A fitted model's guesses for materials that may not exist:

[ML-r²SCAN] Zn₄Al₂Pt (space group I4₁/amd, No. 141), (1 1 2) surface plane: surface energy = 1.09 J/m2
[ML-r²SCAN] CePtH₅ (space group Imm2, No. 44), (0 1 0) surface plane: surface energy = 0.50 J/m2
[ML-r²SCAN] InAsTe (space group Pnma, No. 62), (0 1 3) surface plane: surface energy = 0.31 J/m2
[ML-r²SCAN] K₄Rb₂Zr₂Te₇ (space group Pmn2₁, No. 31), (1 2 0) surface plane: surface energy = 0.18 J/m2
[ML-r²SCAN+rVV10] CaFeScO₄ (space group P2₁2₁2₁, No. 19), (1 0 2) surface plane: surface energy = 1.49 J/m2
[ML-r²SCAN] ZrMo₂Sc₄ (space group I4/mmm, No. 139), (0 0 1) surface plane: surface energy = 1.15 J/m2
[ML-r²SCAN] Li₃W₄O₄(PO₄)₅ (space group Cc, No. 9), (1 0 1) surface plane: surface energy = 0.85 J/m2
[ML-r²SCAN] Y₅Mg₃ (space group I4/mcm, No. 140), (1 0 0) surface plane: surface energy = 1.01 J/m2
[ML-r²SCAN+rVV10] HgVO₃ (space group P1̄, No. 2), (1 1̄ 1) surface plane: surface energy = 0.52 J/m2
[ML-PBEsol] Ca₂HgN₂ (space group P4₂/mbc, No. 135), (1 1 0) surface plane: surface energy = 0.58 J/m2
[ML-r²SCAN+rVV10] AgMg₂GaTe₄ (space group I4̄2m, No. 121), (1 1 0) surface plane: surface energy = 0.45 J/m2
[ML-r²SCAN] Cl₂SF₂ (space group I4/mmm, No. 139), (0 0 1) surface plane: surface energy = 0.05 J/m2
[ML-r²SCAN+rVV10] Rb7Cd2 (space group P-3m1), (01-11) surface: surface energy = 0.14 J/m2
[ML-r²SCAN+rVV10] Cu₂WBr₆ (space group R3̄, No. 148), (0001) surface plane: surface energy = 0.13 J/m2
[ML-r²SCAN] W₆B₄N₁₃ (space group P6̄, No. 174), (101̄0) surface plane: surface energy = 2.65 J/m2
[ML-r²SCAN] LaPt₂In₇ (space group I4/mmm, No. 139), (1 0 3) surface plane: surface energy = 0.92 J/m2
[ML-r²SCAN] LaPd₂Si₂ (space group I4/mmm, No. 139), (1 0 3) surface plane: surface energy = 1.21 J/m2
[ML-r²SCAN] LiLaS2 (space group R-3m), (01-12) surface: surface energy = 0.42 J/m2
[ML-r²SCAN] Y₃Ru₄Ga₄ (space group I4̄3m, No. 217), (1 1 0) surface plane: surface energy = 1.57 J/m2
[ML-r²SCAN] Bi₂ZnSe₄ (space group Fd3̄m, No. 227), (1 1 1) surface plane: surface energy = 0.26 J/m2
[ML-r²SCAN] La₅Y₁₅HfTi₃N₂₄ (space group I4̄m2, No. 119), (1 1 6) surface plane: surface energy = 1.13 J/m2
[ML-r²SCAN+rVV10] Ir3B2 (space group Cmcm), (111) surface: surface energy = 2.44 J/m2
[ML-r²SCAN+rVV10] AgIn₂SbTe₂ (space group Cm, No. 8), (5 1 2̄) surface plane: surface energy = 0.45 J/m2
[ML-r²SCAN+rVV10] Tl₂NpTe₃ (space group C2/m, No. 12), (1 0 1) surface plane: surface energy = 0.37 J/m2